Estimates, from a fitted model

For Tb5Sb3: ML-estimated enthalpy of formation ≈ -1.12 eV/atom
For SrSb: ML-estimated enthalpy of formation ≈ -1.04 eV/atom
For Ag3S2: ML-estimated enthalpy of formation ≈ -0.15 eV/atom
For Cd11Dy3: ML-estimated enthalpy of formation ≈ -0.29 eV/atom